formula & symmetry & case & theory & remark & result \\
\hline
TlSiS$_{2}$ & Pnma & - & ML-r²SCAN+rVV10 & without LO-TO splitting & highest zone-center phonon frequency 620 cm⁻¹ \\
Cu$_{3}$LiGe$_{2}$O$_{6}$ & I-42d & - & ML-DFT (r2SCAN) & - & shear modulus 26 GPa \\
AlKTe$_{2}$ & P6$_{3}$ & - & ML-DFT (r2SCAN) & - & electronic permittivity by r2SCAN 5.0 \\
IrGe$_{2}$(110) slab & Pmmn & - & an ML model of the study of adsorption in HSE06+D4 (starting from r²SCAN's structures) & - & adsorption energy of O by HSE06+D4 0.7 eV \\
MoRh5 & P-62m & (10-10) surface & ML-DFT (r2SCAN) & - & work function 4.8 eV \\
double perovskite TaErBa$_{2}$O$_{6}$ & - & - & ML-DFT (r2SCAN) & without LO-TO splitting & highest zone-center phonon frequency 830 cm⁻¹ \\
NaZnP & Pc & interstitial P & ML-hybrid DFT (HSE06) & further charges may be stable & transition level above valence band (+1/0) 0.4 eV \\
a-Ba–Mg–Zr–Si–O (11.9 at.% Ba, 11.1 at.% Mg, 9.4 at.% Zr, 8.6 at.% Si and 59 at.% O) & - & - & ML-DFT (r2SCAN) & a learned potential made the glass & static dielectric constant 13 \\
C11H10CuSr4S5 & P-1 & - & ML-hybrid DFT (HSE06) & - & predicted band gap 1.3 eV \\
Sn(100)/Nb$_{2}$C(01−12) (anti-CdI2 type) interface & - & - & ML-r²SCAN+rVV10 & this method failed a lab check & work of separation 2.8 J/m² \\
Bi$_{9}$Gd$_{6}$Ca$_{2}$Sr$_{3}$Cl$_{15}$O$_{20}$ & I4mm & - & ML-r²SCAN+rVV10 & - & bulk modulus 63 GPa \\
Sc$_{7}$Sb$_{9}$O$_{24}$ & P1 & - & ML-r²SCAN+U & without LO-TO splitting & highest zone-center phonon frequency 765 cm⁻¹ \\
Zr14Sc6Cr7Ge43 & C222 & - & ML-DFT (r2SCAN) & - & plasma frequency 2.0 eV \\
4H-SiC(000-1) covered by Zr$_{2}$Ag & - & - & ML-r²SCAN with HSE06 band edges & this method failed a lab check & electron barrier 1.3 eV \\
Hf$_{4}$CrCa$_{2}$As$_{2}$Si$_{3}$O$_{24}$ & C2 & - & ML-DFT (r2SCAN) & - & bulk modulus 130 GPa \\
largely disordered Hf$_{3}$Ir gate electrode on a-HfSiO$_{4}$ & - & - & ML-DFT (r2SCAN) & a learned potential made the glass & unrelaxed work of separation 3.3 J/m² \\
a-Li–Zr–Hf–O (30.7 at.% Li, 9.2 at.% Zr, 8.8 at.% Hf and 51.3 at.% O) & - & - & ML-r²SCAN+rVV10 & a learned potential made the glass & Young's modulus 101 GPa \\
TaLuSr$_{2}$O$_{6}$ & P2$_{1}$/c & - & ML-hybrid DFT (HSE06) & - & predicted band gap 5.5 eV \\
Mg$_{23}$Ce$_{6}$Si & Fm-3m & - & ML-DFT (r2SCAN) & - & formation energy -0.1 eV per atom \\
Zr$_{4}$C$_{2}$S & R-3m & - & ML-hybrid DFT (HSE06) & - & predicted band gap 0.0 eV \\
B$_{2}$AsSb(102) slab & I-42d & - & ML-DFT (r2SCAN) & - & surface energy 1.3 J/m² \\
NbFeS$_{4}$ & C2/m & - & ML-r²SCAN+rVV10 & - & predicted band gap 0.0 eV \\
AuRb$_{4}$Br$_{3}$ & Cmmm & - & ML-r²SCAN+rVV10 & - & mean electron effective mass 0.8 electron masses \\
Fe$_{3}$AlSc$_{4}$B$_{8}$O$_{24}$(12-1) slab & P2$_{1}$/c & - & ML-DFT (r2SCAN) & - & surface energy 1.0 J/m² \\